- monolayer α-In2Se3 (tetrahedral In down) on TiC(100): ML-r2SCAN+rVV10 unrelaxed W_sep 0.34 J/m²
- monolayer Sb2Te3 on Nb(110): ML-r2SCAN+rVV10 unrelaxed W_sep 3.68 J/m²
- 1L-MoSi2N4 on a Rh(100) electrode: ML-r2SCAN+rVV10 unrelaxed W_sep 0.62 J/m²
- monolayer TiS3 on In(001): ML-r2SCAN+rVV10 unrelaxed W_sep 0.47 J/m²
- 1L-PtS2 on an Au(100) electrode: ML-r2SCAN+rVV10 unrelaxed W_sep 0.85 J/m²
- monolayer GaS on Co(10-10): ML-r2SCAN+rVV10 unrelaxed W_sep 0.86 J/m²
- 1L-WS2 on a Ca2N electrode: ML-r2SCAN+rVV10 unrelaxed W_sep 1.41 J/m²
- 1L-WSe2 on a Ti2CCl2 electrode: ML-r2SCAN+rVV10 unrelaxed W_sep 0.29 J/m²
- monolayer α-In2Se3 (tetrahedral In down) on NiSi2(111): ML-r2SCAN+rVV10 unrelaxed W_sep 0.29 J/m²
- monolayer HfS2 on Cd(0001): ML-r2SCAN+rVV10 unrelaxed W_sep 0.52 J/m²
- monolayer GeS on VS2: ML-r2SCAN+rVV10 unrelaxed W_sep 0.35 J/m²
- 1L-BiOBr on an Al(111) electrode: ML-r2SCAN+rVV10 unrelaxed W_sep 0.29 J/m²